ML estimates (not first-principles results)

formula & symmetry & theory & formation energy [eV/atom] \\
\hline
Rb$_{2}$ZnSnS$_{4}$ & I-42m & ML-HSEsol & -1.00 \\
Ti$_{5}$B$_{4}$S$_{3}$ & P-6m2 & ML-r²SCAN & -1.34 \\